{"compound": "NbCoBe₂", "space_group": "Pnma", "method": "ML-r2SCAN", "vibrational Helmholtz energy A_vib at 600 K [meV atom⁻¹]": -43}
{"compound": "F", "space_group": "Im-3m", "method": "ML-r2SCAN", "vibrational Helmholtz energy A_vib at 600 K [meV atom⁻¹]": -134}
{"compound": "MgPtAu₃ScO₆", "space_group": "P6₃22", "method": "ML-r2SCAN", "vibrational Helmholtz energy A_vib at 600 K [meV atom⁻¹]": -76}
{"compound": "SrSiN2", "space_group": "Cmce", "method": "ML-r2SCAN", "vibrational Helmholtz energy A_vib at 600 K [meV atom⁻¹]": -20}
{"compound": "MnCoCuGeS₄", "space_group": "Cm", "method": "ML-r2SCAN", "vibrational Helmholtz energy A_vib at 600 K [meV atom⁻¹]": -131}
{"compound": "Lu(O₂)₄", "space_group": "R3̄m", "method": "ML-r2SCAN", "vibrational Helmholtz energy A_vib at 600 K [meV atom⁻¹]": -100}
{"compound": "Hg4Te2SeS", "space_group": "I-42m", "method": "ML-r2SCAN+rVV10", "vibrational Helmholtz energy A_vib at 600 K [meV atom⁻¹]": -272}
{"compound": "Ba₆TeS₅", "space_group": "C2/m", "method": "ML-r2SCAN+rVV10", "vibrational Helmholtz energy A_vib at 600 K [meV atom⁻¹]": -207}
{"compound": "YAuIn", "space_group": "F4̄3m", "method": "ML-r2SCAN", "vibrational Helmholtz energy A_vib at 600 K [meV atom⁻¹]": -225}
{"compound": "AlAuIn₂S₄", "space_group": "Fmm2", "method": "ML-r2SCAN", "vibrational Helmholtz energy A_vib at 600 K [meV atom⁻¹]": -160}
{"compound": "EuRu₂Sb₂", "space_group": "I4/mmm", "method": "ML-r2SCAN", "vibrational Helmholtz energy A_vib at 600 K [meV atom⁻¹]": -184}
{"compound": "Bi₆UO₁₂", "space_group": "R3̄", "method": "ML-r2SCAN", "vibrational Helmholtz energy A_vib at 600 K [meV atom⁻¹]": -114}